Estimates from a network trained on simulations for materials that may not exist.

When a-In25Hf10.6Ga2.3O62.1 is calculated with ML-r2SCAN+rVV10 (remark: a learned potential made the glass), the density is 7.5 g/cm³. When a film of hexagonal ZnS(10-10) [4H polytype] on hexagonal Sc2O2S(0001) is calculated with ML-r2SCAN+rVV10 with HSE06 band edges, the valence offset (film less substrate) is 0.0 eV. We ran ML-r2SCAN with HSE06 band edges on the AlN(10-10)/Sc interface (remark: this method failed a lab check) and found that its electron barrier is 2.4 eV. When a dilute Y dopant in Cr (Pm-3n) is calculated with ML-r²SCAN, the heat of solution from its element is 3.8 eV. When InxGa1−xAs (x = 0.1875)/GaAs1−xSbx (x = 0.25), pseudomorphic on GaAs(001) is calculated with ML-HSE06 with spin–orbit coupling (remark: this method failed a lab check), the hole barrier from the first layer into the second is -0.3 eV. When a-ZrCN (atomic ratio Zr:C:N = 46:39:15, density 2.439 g/cm³) is calculated with ML-r²SCAN (remark: a learned potential made the glass), the static dielectric constant is 18. We ran ML-r²SCAN on the 3C-SiC(001)/LaH2 interface and found that its interface energy is 1.5 J/m². We ran ML-r²SCAN on Cu5 In2 Mg6 Sr1 Zr3 (P4/mmm) and found that its shear modulus is 39 GPa. We ran ML-r²SCAN on Ni3 P1 Y2 (P42/nmc) and found that its formation energy is -0.8 eV per atom. When InxGa1−xAs (x = 0.125)/AlAs, pseudomorphic on Hg0.3125Mg0.6875S(110) is calculated with ML-HSE06 with spin–orbit coupling (remark: this method failed a lab check), the hole barrier from the first layer into the second is 0.6 eV. When the (011) surface of BaV(BF4)F6 (Pnma) is calculated with ML-r²SCAN, the ionization energy is 9.9 eV. We ran ML-HSE06 on a learned potential's paths on V_O migration in B6 Bi2 O9 (C2) (ion charge: -2, path: the easiest) and found that its migration barrier is 1.5 eV. We ran ML-r²SCAN on the neutral Cu vacancy in Cu1 Li1 Se4 Y2 (Pmc21) (copper chemical potential at its upper limit) and found that its formation energy is 0.6 eV. When the a-P2Hf2O9/GaN interface is calculated with ML-r2SCAN with hybrid band edges (remark: a learned potential made the glass; this method failed a lab check), the electron barrier is 3.4 eV. When Ca8 N2 Sn1 (Immm) is calculated with ML-r²SCAN, the estimated band gap is 0.0 eV. We ran ML-r2SCAN+rVV10 on F-43m SiGe(110) on F-43m InP(110) (remark: this method failed a lab check) and found that its work of separation is 2.0 J/m². We ran ML-r2SCAN on a learned potential's paths on V_Ca migration in Ca1 O1 (Fm-3m) (ion charge: 2, path: the easiest) and found that its migration barrier is 2.1 eV. We ran ML-r2SCAN+rVV10 with HSE06 band edges on Bi(0001) on CdF2(111) (fluorite structure) and found that its electron barrier is 0.5 eV. We ran ML-r²SCAN on amorphous Sc58Zr23Mo12Si7 oxide (remark: a learned potential made the glass) and found that its static dielectric constant is 20. We ran ML-HSE06 on N2 O3 Zr3 (Cm) and found that its electronic permittivity is 5.1. When ZrTe2/1L-arsenene is calculated with ML-r2SCAN+rVV10, the unrelaxed work of separation is 0.2 J/m². We ran ML-r²SCAN on Au1 Hf1 Mg1 (P63/mmc) and found that its plasma frequency is 4.4 eV. We ran ML-r2SCAN+D3 on a-GeSeS (atomic ratio Ge:Se:S = 47:8:45) (remark: a learned potential made the glass) and found that its estimated gap without tail states is 1.7 eV. We ran ML-r²SCAN on a (0 4 1) slab of Cr5 Mo3 (Cmmm) and found that its work function is 4.0 eV. We ran ML-HSE06 with spin–orbit coupling on Al0.1875In0.8125P0.25Sb0.75/GaSb, pseudomorphic on InP(001) (remark: this method failed a lab check) and found that its electron barrier from the first layer into the second is 0.3 eV. We ran ML-r²SCAN on F6 Ga1 K2 Na1 (Fm-3m) and found that its hole mass is 7 m_e. We ran ML-r2SCAN+rVV10 on zircon-type TaBO4(110)/tetragonal Zr3GeO8(101) (remark: this method failed a lab check) and found that its work of separation is 1.4 J/m². We ran ML-r²SCAN on a (10-10) slab of Al1 Mo3 Zr2 (P63/mmc) and found that its surface energy is 2.3 J/m². When Li1 Lu1 S2 (P-1) is calculated with ML-HSE06, the estimated band gap is 3.0 eV. When Cs2 Mo1 O2 S2 (Fmmm) is calculated with ML-r2SCAN+rVV10 (remark: without LO-TO splitting), the highest zone-center phonon is 844 cm⁻¹. We ran ML-r2SCAN+rVV10 with HSE06 band edges on Pb(110)/1L-GeS (remark: this method failed a lab check) and found that its electron barrier is 0.8 eV. We ran ML-r2SCAN+rVV10 on the Sn(100)/Mo2C(111) (ζ-Fe2N structure) interface (remark: this method failed a lab check) and found that its work of separation is 2.5 J/m².